Predictions of a model fitted to DFT for known or invented materials:

Q: What does ML-r2SCAN with HSE06 band edges give for Ni on 3C-SiC(001) (remark: this method failed a lab check)?
A: The Schottky barrier to the conduction band is 0.70 eV.

Q: What does ML-r2SCAN with HSE06 band edges give for HfSn on 4H-SiC(0001) (remark: this method failed a lab check)?
A: The Schottky barrier to the conduction band is 0.96 eV.

Q: What does ML-r2SCAN with HSE06 band edges give for Ta<sub>2</sub>B on GaP(110) (remark: this method failed a lab check)?
A: The Schottky barrier to the conduction band is 1.05 eV.

Q: What does ML-r2SCAN with HSE06 band edges give for LaGa<sub>2</sub> on Si(110), with Be segregation (remark: this method failed a lab check)?
A: The Schottky barrier to the conduction band is 0.47 eV.

Task: estimate the ML-r2SCAN with HSE06 band edges result for Nb<sub>5</sub>Si<sub>3</sub> on 4H-SiC(000-1) (remark: this method failed a lab check).
Answer: Schottky barrier to the conduction band 1.45 eV

Task: estimate the ML-r2SCAN with HSE06 band edges result for PtSn<sub>4</sub> on diamond(111) (remark: this method failed a lab check).
Answer: Schottky barrier to the conduction band 4.18 eV

Task: estimate the ML-r2SCAN with HSE06 band edges result for RhSb on Cd<sub>2</sub>SeTe(001) (remark: this method failed a lab check).
Answer: Schottky barrier to the conduction band 0.20 eV

Task: estimate the ML-r2SCAN with HSE06 band edges result for YNi<sub>5</sub> on InGaAs<sub>2</sub>(001) (remark: this method failed a lab check).
Answer: Schottky barrier to the conduction band -0.21 eV

Task: estimate the ML-r2SCAN with HSE06 band edges result for CaSn<sub>3</sub> on Si(001), with Ca segregation (remark: this method failed a lab check).
Answer: Schottky barrier to the conduction band 0.22 eV

Task: estimate the ML-r2SCAN with HSE06 band edges result for Ti<sub>5</sub>Te<sub>4</sub> on Si(001) (remark: this method failed a lab check).
Answer: Schottky barrier to the conduction band 0.41 eV

Task: estimate the ML-r2SCAN with HSE06 band edges result for YGe on ZnSe(001) (remark: this method failed a lab check).
Answer: Schottky barrier to the conduction band 0.60 eV

Q: What does ML-r2SCAN with HSE06 band edges give for WB on 4H-SiC(0001) (remark: this method failed a lab check)?
A: The Schottky barrier to the conduction band is 1.40 eV.

Q: What does ML-r2SCAN with HSE06 band edges give for HfSi on c-BN(110) (remark: this method failed a lab check)?
A: The Schottky barrier to the conduction band is 3.21 eV.

Task: estimate the ML-r2SCAN with HSE06 band edges result for ZrW<sub>2</sub> on β-Ga<sub>2</sub>O<sub>3</sub>(100) (remark: this method failed a lab check).
Answer: Schottky barrier to the conduction band 0.23 eV

Q: What does ML-r2SCAN with HSE06 band edges give for Ti<sub>5</sub>Si<sub>3</sub> on β-Ga<sub>2</sub>O<sub>3</sub>(001) (remark: this method failed a lab check)?
A: The Schottky barrier to the conduction band is -0.03 eV.

Task: estimate the ML-r2SCAN with HSE06 band edges result for Nb<sub>3</sub>Ga on InAlP<sub>2</sub>(001) (remark: this method failed a lab check).
Answer: Schottky barrier to the conduction band 1.00 eV

Task: estimate the ML-r2SCAN with HSE06 band edges result for IrSn<sub>2</sub> on InAs(001) (remark: this method failed a lab check).
Answer: Schottky barrier to the conduction band -0.34 eV

Q: What does ML-r2SCAN with HSE06 band edges give for AuSb2 on Ge(110) (remark: this method failed a lab check)?
A: The Schottky barrier to the conduction band is 0.64 eV.

Q: What does ML-r2SCAN with HSE06 band edges give for Ru2B3 on β-Ga2O3(001) (remark: this method failed a lab check)?
A: The Schottky barrier to the conduction band is 0.42 eV.

Q: What does ML-r2SCAN with HSE06 band edges give for Hf<sub>2</sub>Ga<sub>3</sub> on 4H-SiC(000-1) (remark: this method failed a lab check)?
A: The Schottky barrier to the conduction band is 1.34 eV.

Q: What does ML-r2SCAN with HSE06 band edges give for La on c-BN(110) (remark: this method failed a lab check)?
A: The Schottky barrier to the conduction band is 2.59 eV.

Task: estimate the ML-r2SCAN with HSE06 band edges result for Sc<sub>3</sub>In on ZnO(000-1) (remark: this method failed a lab check).
Answer: Schottky barrier to the conduction band -0.16 eV

Task: estimate the ML-r2SCAN with HSE06 band edges result for V<sub>3</sub>Ge on InGaAs<sub>2</sub>(110) (remark: this method failed a lab check).
Answer: Schottky barrier to the conduction band -0.10 eV

Task: estimate the ML-r2SCAN with HSE06 band edges result for ScNi<sub>2</sub>Ga on Si(001), with Ga segregation (remark: this method failed a lab check).
Answer: Schottky barrier to the conduction band 0.29 eV